Within ML-r2SCAN+U+rVV10, V4H6Mn2O6 in P3c1 (remark: without LO-TO splitting) is found to have a maximum zone-center phonon frequency (no LO-TO splitting) of 1945 cm⁻¹.
Within ML-HSE06 with spin–orbit coupling, the aluminum antimonide–InxAl1−xAs (x = 0.5625) heterointerface on CdS(001) (remark: this method failed a lab check) is found to have a VBO (AlSb relative to In0.5625Al0.4375As) of 0.72 eV.